Approximate values from a learned model for materials that may not exist (not first-principles results)

[ML-r²SCAN] crystalline Nb3HfN4 gate on HfSiO4, with 7 interfacial O atoms per nm² (remark: a learned potential made the glass): rigid work of separation = 2.89 J m-2
[ML-r²SCAN] Cd3Fe gate on SiO2 (remark: a learned potential made the glass): rigid work of separation = 0.09 J m-2
[ML-r²SCAN] largely disordered Cd on amorphous Al2O3 (remark: a learned potential made the glass): rigid work of separation = 0.56 J m-2
[ML-r²SCAN] Ir3Mo gate on ZrO2 (remark: a learned potential made the glass): rigid work of separation = 2.43 J m-2
[ML-r²SCAN] crystalline CuN gate on ZrO2 (remark: a learned potential made the glass): rigid work of separation = 1.50 J m-2
[ML-r²SCAN] crystalline NiW gate on Al2O3 (remark: a learned potential made the glass): rigid work of separation = 2.51 J m-2
[ML-r²SCAN] AuCu on amorphous HfO2 with 4.5 O/nm² between them (remark: a learned potential made the glass): rigid work of separation = 2.76 J m-2
[ML-r²SCAN] crystalline AuTc gate on HfO2 (remark: a learned potential made the glass): rigid work of separation = 1.38 J m-2
[ML-r²SCAN] Ir3Sb gate on HfO2 (remark: a learned potential made the glass): rigid work of separation = 0.63 J m-2
[ML-r²SCAN] crystalline Mo3AlC4 gate on ZrO2 (remark: a learned potential made the glass): rigid work of separation = 2.30 J m-2
[ML-r²SCAN] crystalline Ni3Pt on amorphous HfSiO4 with 2 O/nm² between them (remark: a learned potential made the glass): rigid work of separation = 1.08 J m-2
[ML-r²SCAN] FeTi gate on Al2O3, with 7 interfacial O atoms per nm² (remark: a learned potential made the glass): rigid work of separation = 2.73 J m-2
[ML-r²SCAN] crystalline Ti3Nb on amorphous Al2O3 with 2 O/nm² between them (remark: a learned potential made the glass): rigid work of separation = 3.56 J m-2
[ML-r²SCAN] largely disordered AgAl gate on ZrO2 (remark: a learned potential made the glass): rigid work of separation = 2.09 J m-2
[ML-r²SCAN] crystalline Hf3Zr gate on Al2O3, with 4.5 interfacial O atoms per nm² (remark: a learned potential made the glass): rigid work of separation = 2.82 J m-2
[ML-r²SCAN] crystalline W3HfN4 gate on HfSiO4 (remark: a learned potential made the glass): rigid work of separation = 0.91 J m-2